Estimates, from a fitted model

Columns: ML-estimated thermal conductivity k [W/(m K)]; ML-estimated bulk modulus B [GPa]
Zn0.93Be0.07Se, 6.4, 67
BrI3S4F10, 1.0, 9.1
PrRbNb2O7, 1.3, 83
CrAs2 (Pnnm), 6.6, 117
Ca4EuI3O10, 1.8, 69
MnI, 1.7, 21.9
NiRh2O4, 7.5, 190
Ni(NbO2)2, 3.0, 176
Ta2PdS5.7Se0.3, 9, 49.5
Cd0.2Co0.8O, 5.1, 156
La3Al5O12, 6.8, 154
Al2O9Pr4 (P21/c), 3.1, 120
CoGe0.02Si1.98, 58, 182
LiY0.99Er0.01F4, 5.6, 81
TaSi2RuW3, 11, 289
S6O11F2, 2.1, 10.4
SrGa4Se7, 0.70, 40.4
KCaF3, 4.4, 50
Nb3.92Ta0.08SiTe4, 1.1, 55
Ag2Ga2SiO6, 1.8, 102
AlTlSe3, 0.62, 23.0
SbF5, 2.6, 14.2
CrAg3GeTe5, 0.52, 37.8
CsNi2S3, 1.9, 27.8